These calculated values have been blurred a little, so none is exact

| formula | symmetry | case | method | remark | result |
|---|---|---|---|---|---|
| α-gallium nitride | - | magnesium on the gallium site paired with scandium on the gallium site (Mg$_{\mathrm{Ga}}$–Sc$_{\mathrm{Ga}}$) | approximate HSE06 | - | binding energy (positive if they attract) (Mg_Ga(0) + Sc_Ga(0) → Mg_Ga–Sc_Ga(0)) -0.06 eV |
| zinc-blende gallium arsenide | - | zirconium interstitial migration, 1+ charge state, unpaired electrons: 3 | approximate r²SCAN | If the spin changes on the way, to 1 unpaired electrons, the barrier in r2SCAN could be as low as 1.26 eV | migration barrier (in all three dimensions) 2.39 eV |
| molybdenite (molybdenum disulfide) | No. 194 | tantalum on the molybdenum site paired with a molybdenum vacancy defect (Ta$_{\mathrm{Mo}}$–Vac$_{\mathrm{Mo}}$) | approximate HSE06 | - | binding energy (positive if they attract) (Ta_Mo(-1) + v_Mo(-1) → Ta_Mo–v_Mo(-2)) -0.49 eV |
| diamond-cubic germanium | No. 227 | arsenic on a lattice site paired with sulfur on a lattice site (As$_{\mathrm{Ge}}$–S$_{\mathrm{Ge}}$) | approximate HSE06 | - | binding energy (positive if they attract) (between neutral defects) 1.14 eV |